Machine-learning estimates, not calculations

## tantalum diboride (101̄1)/CdZnTe₂ (001) [zincblende (100)]
ML-r2SCAN+rVV10 results
remark: this method failed a lab check: work of separation
W_sep: 1 J/m2